Machine-learning estimates, not calculations

| compound | symmetry | system | method | result |
|---|---|---|---|---|
| polar orthorhombic HfO2 | Pca21 | nearest-neighbour configuration of one Sr atom in place of a host Hf atom and one As atom in place of a host O atom | surrogate HSE06 | charge-conserving binding energy for As_O(+5) + Sr_Hf(0) → As_O–Sr_Hf(+5) 3.27 eV |
| zinc-blende GaAs | - | Ga in place of one As atom next to an extra, interstitial F atom | estimated HSE06 | pair binding energy (Ga_As(+1) + F_i(-1) → Ga_As–F_i(0)) 0.99 eV |
| beta-Si3N4 | P63/m | extra, interstitial K atom beside interstitial H | ML-predicted HSE06 | pair binding energy at total charge +2 -0.47 eV |
| HfZrO4 | Pc | Li on Hf's site next to Sc on Zr's site, an ordered alloy | ML-predicted HSE06 | binding energy for all-neutral constituents 1.03 eV |
| wurtzite AlN | P63mc | nearest-neighbor pair of interstitial oxygen and magnesium replacing an aluminum atom | surrogate HSE06 | complex binding energy for total charge -1 0.4 eV |
| c-BN | - | carbon substituting for boron next to lanthanum on the boron site | ML-HSE06 | binding energy (positive if they attract) (Fermi level at the conduction band's bottom) 1.28 eV |
| 4H-SiC | P63mc | Zn on C's site next to a vacancy of C | estimated HSE06 | binding energy of the +2 complex 2.04 eV |
| baddeleyite (ZrO2) | - | W on Zr's site next to Y on Zr's site | ML-predicted HSE06 | binding energy (positive if they attract) (W_Zr(0) + Y_Zr(-1) → W_Zr–Y_Zr(-1)) 0.11 eV |
| diamond cubic Si | Fd-3m | Ge_Si-Pt_Si complex | estimated HSE06 | binding energy associated with Ge_Si(0) + Pt_Si(0) → Ge_Si–Pt_Si(0) 0.1 eV |
| monoclinic Ga2O3 | - | Y substituting for Ga immediately neighbouring an interstitial Co atom | estimated HSE06 | binding energy (positive if they attract) (Y_Ga(0) + Co_i(+2) → Y_Ga–Co_i(+2)) -0.01 eV |
| α-quartz SiO2 | P3221 | Cd_Si-Sn_Si pair | ML-predicted HSE06 | charge-conserving binding energy for Cd_Si(+1) + Sn_Si(0) → Cd_Si–Sn_Si(+1) 0.32 eV |
| α-Al2O3 | - | Sb on Al's site next to Te on O's site | ML-HSE06 | stabilization energy of the pair in Sb_Al(+2) + Te_O(+2) → Sb_Al–Te_O(+4) -1.03 eV |
| anatase TiO2 | - | nearest-neighbor pair of Si on the O site and Cl in place of one O atom | ML-predicted HSE06 | binding energy evaluated at mid-gap -0.23 eV |
| bixbyite In2O3 | - | tantalum in place of one indium atom next to zirconium at an indium site | ML-HSE06 | energy gain upon Ta_In(+2) + Zr_In(+1) → Ta_In–Zr_In(+3) -0.57 eV |
| ZrSiO4 | I41/amd | La on the Si sublattice next to the Fe interstitial | estimated HSE06 | binding energy for E_F pinned at the valence band's top -0.28 eV |
| zinc-blende CdTe | - | F_Te-W_Cd pair | ML-predicted HSE06 | binding energy in the neutral charge state 0.66 eV |